Neural-network predictions for possibly hypothetical materials (not calculations):

La₁₂Ti₃Ir₂RhSe₂ (space group Pm, No. 6) by ML-DFT-r2SCAN => plasma frequency ωp 1.44 eV